Estimates, from a fitted model

Columns: ML-estimated C_11 [gigapascals]; ML-estimated volume per atom [Å³]; ML-estimated highest phonon frequency [cm⁻¹]; ML-estimated Debye temperature Θ_D [K]; ML-estimated heat of formation [eV/atom]
Ti1.51Ni0.49 (Pm-3m): 171, 15.4, 289, 355, -0.23
Mn0.05Zn0.95H2O2: 64, 10.4, 3287, 354, -1.36
Al0.8Co6.32W0.704Ir0.176: 272, 11.7, 326, 440, -0.10
SrI₃ClF₁₆: 22.7, 17.3, 635, 172, -1.82
cubic BaWO₃ (Pm3̄m, cubic): 340, 13.3, 536, 418, -2.57
B₃Ge: 278, 10.7, 1032, 797, -0.03
CaF₁.₉I₀.₁: 142, 14.4, 378, 444, -4.14
Ca3FeS4Cl (I4/mcm): 85, 22, 403, 321, -1.90